Estimated by a model fitted to DFT

{"compound": "V3S (110) grown on MoGe2 (001)", "method": "estimated r2SCAN+rVV10", "work of separation [J/m²]": 3.2}
{"compound": "Os (0001)/Ti-terminated Ti2AlC (0001) (211 MAX structure) interface", "method": "estimated r2SCAN+rVV10", "remark": "this method has passed no lab check, and failed one on pairs that react", "work of separation [J/m²]": 5.8}
{"compound": "ScGe (111) grown on MgAu (110)", "method": "estimated r2SCAN+rVV10", "work of separation [J/m²]": 1.7}
{"compound": "P63/mmc Hf2S(0001) on Cccm SrGa2Te4(010)", "method": "estimated r2SCAN+rVV10", "remark": "this method failed a lab check: work of separation", "work of separation [J/m²]": 1.7}
{"compound": "AuSn (10-10) grown on Ti3Al (20-21)", "method": "estimated r2SCAN+rVV10", "work of separation [J/m²]": 2.7}
{"compound": "Fd-3m LaMg2(100) on I-4 BPO4(100)", "method": "estimated r2SCAN+rVV10", "remark": "this method failed a lab check: work of separation", "work of separation [J/m²]": 0.9}
{"compound": "SrNb6O16 (010) grown on Bi2Ti4O11 (100)", "method": "estimated r2SCAN+rVV10", "work of separation [J/m²]": 0.9}
{"compound": "I-43d Y2C3(100) on F-43m CuI(100)", "method": "estimated r2SCAN+rVV10", "remark": "this method failed a lab check: work of separation", "work of separation [J/m²]": 0.9}
{"compound": "P63/mcm Zr5Ge3(10-10) on Pm-3m LaCd(110)", "method": "estimated r2SCAN+rVV10", "work of separation [J/m²]": 2.6}
{"compound": "I4/mmm WSi2(001) on Pm-3m TiIr3(100)", "method": "estimated r2SCAN+rVV10", "work of separation [J/m²]": 5.4}
{"compound": "P63/mmc Mg(10-11) on C2/m SrBi2O4(100)", "method": "estimated r2SCAN+rVV10", "remark": "this method failed a lab check: work of separation", "work of separation [J/m²]": 0.4}
{"compound": "R32 Ni3S2(10-11) on Pm-3m NbIr3(100)", "method": "estimated r2SCAN+rVV10", "work of separation [J/m²]": 3.4}
{"compound": "trigonal GeO2 (01-11) grown on Ca3SnO (110)", "method": "estimated r2SCAN+rVV10", "work of separation [J/m²]": 3}
{"compound": "C2/m Ni3Sn4(001) on Cmcm BaPd(010)", "method": "estimated r2SCAN+rVV10", "work of separation [J/m²]": 1.2}
{"compound": "Os (10-10) grown on Pd4Se (001)", "method": "estimated r2SCAN+rVV10", "work of separation [J/m²]": 4.3}
{"compound": "Pt5Se4 (001) grown on Zr2Ni (211)", "method": "estimated r2SCAN+rVV10", "work of separation [J/m²]": 3.1}
{"compound": "tetragonal ZrO2 (100) grown on Gd3GaO6 (110)", "method": "estimated r2SCAN+rVV10", "work of separation [J/m²]": 1.8}
{"compound": "LaYO3 (110) grown on InP (110)", "method": "estimated r2SCAN+rVV10", "work of separation [J/m²]": 0.9}
{"compound": "hexagonal La (0001) grown on Ba3P2O8 (0001)", "method": "estimated r2SCAN+rVV10", "remark": "this method failed a lab check: work of separation", "work of separation [J/m²]": 0.6}
{"compound": "CuAl (11-2) grown on SnF4 (001)", "method": "estimated r2SCAN+rVV10", "remark": "this method failed a lab check: work of separation", "work of separation [J/m²]": 1.5}
{"compound": "Ga (001) grown on Pt (100)", "method": "estimated r2SCAN+rVV10", "work of separation [J/m²]": 4.4}
{"compound": "OsSb2 (110) grown on HfSe3 (001)", "method": "estimated r2SCAN+rVV10", "work of separation [J/m²]": 0.4}
{"compound": "Al3Sc (111)/Si-terminated CoSi (111) (FeSi structure) interface", "method": "estimated r2SCAN+rVV10", "remark": "this method has passed no lab check, and failed one on pairs that react", "work of separation [J/m²]": 3.3}
{"compound": "BaMgF4 (010) grown on Sr3SiO (001)", "method": "estimated r2SCAN+rVV10", "work of separation [J/m²]": 0.6}
{"compound": "P4mm PbTiO3(100) on C2/m SrBi2O4(100)", "method": "estimated r2SCAN+rVV10", "work of separation [J/m²]": 0.6}
{"compound": "MgAl2Se4 (0001) grown on Bi2O2Se (101)", "method": "estimated r2SCAN+rVV10", "work of separation [J/m²]": 0.3}
{"compound": "P4/mmm FePd(001) on P21/m Ir4Si5(001)", "method": "estimated r2SCAN+rVV10", "work of separation [J/m²]": 4}
{"compound": "Ag (111) grown on BeTe (110)", "method": "estimated r2SCAN+rVV10", "remark": "this method failed a lab check: work of separation", "work of separation [J/m²]": 0.7}
{"compound": "AgYTe2 (001) grown on IrF3 (10-14)", "method": "estimated r2SCAN+rVV10", "work of separation [J/m²]": 2.2}
{"compound": "Ta3Al2C (100) grown on TiSi2 (001) [Cmcm]", "method": "estimated r2SCAN+rVV10", "work of separation [J/m²]": 3.6}
{"compound": "Ag(111) on Mo2N(101) (anti-anatase structure)", "method": "estimated r2SCAN+rVV10", "remark": "this method has passed no lab check, and failed one on pairs that react", "work of separation [J/m²]": 2.1}
{"compound": "Pm-3m NiAl(110) on Pnma Ca3SiO(100)", "method": "estimated r2SCAN+rVV10", "remark": "this method failed a lab check: work of separation", "work of separation [J/m²]": 1.3}